Calculated results with some random noise added

| Formula | Space group | Case | Method | Remark | Result |
|---|---|---|---|---|---|
| rhombohedral LaAlO3 | R-3c | Ga_{i} migration, 1+ charge state | approximate HSE06 | - | migration barrier (in all three dimensions) 1.16 eV |
| Sc2O3 | Ia-3 | Co migration by the interstitial mechanism, bixbyite, charge +3 | approximate r2SCAN | r2SCAN's barrier changed by -0.30 eV from the smaller supercell to the larger, so it may not be converged in the cell's size; At the highest saddle the closed shell isn't the lowest electronic state; If the spin changes on the way, to 2 unpaired electrons, the barrier in r2SCAN in the smaller cell could be as low as 2.16 eV; If the spin changes on the way, to 4 unpaired electrons, the barrier in r2SCAN could be as low as 2.07 eV; If the spin changes on the way, to 4 unpaired electrons, the barrier in HSE06 could be as low as 1.94 eV | migration barrier (in all three dimensions) 3.09 eV |
| rutile TiO2 | P42/mnm | Ag_{i} migration, 2+ charge state, unpaired electrons: 1 | approximate r2SCAN | The test that the top is a first-order saddle didn't settle | migration barrier (along [0 0 1]) 0.34 eV |
| HfO2 | Pca21 | Ar migration by the interstitial mechanism, polar orthorhombic, charge 0 | approximate r2SCAN | - | migration barrier (along [1 0 0]) 2.09 eV |
| TaC | Fm-3m | Co migration by the vacancy mechanism, rock-salt, on Ta's site, paired with a vacancy of Ta | approximate r2SCAN | The search reached its limit of time before it had tried every likely hop, so a lower path is likelier than usual; The lowest form has the vacancy as far from the guest as the definition allows, so they may repel, and be kept together only by the definition | migration barrier (in all three dimensions) 4.38 eV |
| hexagonal La2O3 | P-3m1 | vacancy-mediated Al diffusion on the La sublattice, 3- charge state | approximate r2SCAN | The lowest form's or the saddle's largest moves, in the smaller cell and then in HSE06, add up to over 0.8 Å, so HSE06's value is less sure | migration barrier (within the (0 0 1) plane) 2.06 eV |
| Ag | - | vacancy-mediated vanadium diffusion on the Ag sublattice | approximate r2SCAN | - | migration barrier (in all three dimensions) 1.11 eV |
| fluorite-type CaF2 | Fm-3m | P_{i} migration, 5+ charge state | approximate r2SCAN | 7 of the search's elastic bands or relaxations gave no result, which could hide a lower path; In r2SCAN a form with the displaced host atom further from the guest, or the host further rearranged, lies up to 0.1 eV below the lowest compact form; In r2SCAN the search met a form with two or more host atoms on other elements' sites, 2.6 eV under the path's top | migration barrier (in all three dimensions) 2.89 eV |
| Ir | Fm-3m | H migration by the interstitial mechanism, fcc | approximate r2SCAN | - | migration barrier (in all three dimensions) 0.13 eV |
| ZnSe | - | As_{i} migration, 1+ charge state | approximate r2SCAN | - | migration barrier (in all three dimensions) 0.4 eV |
| SnO2 | P42/mnm | Hf migration by the interstitial mechanism, rutile, charge +4 | approximate HSE06 | - | migration barrier (along [0 0 1]) 0.92 eV |
| rhombohedral YOF | R-3m | Na_{i} migration, 1+ charge state | approximate r2SCAN | - | migration barrier (within the (0 0 1) plane) 4.07 eV |
| β-Ga2O3 | C2/m | Ti_{i} migration, 2+ charge state | approximate r2SCAN | In r2SCAN a form with the displaced host atom further from the guest, or the host further rearranged, lies up to 0.2 eV below the lowest compact form; In r2SCAN, at the highest saddle, a mostly filled level lies 0.21 eV above the host's conduction edge, so with that method's gap the defect may not hold this charge there; The program warned of excitonic_instability at the lowest form or on the highest hop, so an electronic state may not be the lowest; At the highest saddle the closed shell isn't the lowest electronic state | migration barrier (along [0 0 1]) 1.45 eV |
| bulk 2H-WS2 | P63/mmc | interstitial vanadium diffusion, 2+ charge state, unpaired electrons: 3 | approximate r2SCAN | r2SCAN's barrier changed by -0.15 eV from the smaller supercell to the larger, so it may not be converged in the cell's size | migration barrier (within the (0 0 1) plane) 1.02 eV |
| hcp Co | P63/mmc | O_{i} migration | approximate r2SCAN | - | migration barrier (within the (0 0 1) plane) 1.17 eV |
| ordered crystalline InGaZnO4 | P2/m | N_{i} migration, 1- charge state | approximate HSE06 | - | migration barrier (along [0 1 0]) 1.34 eV |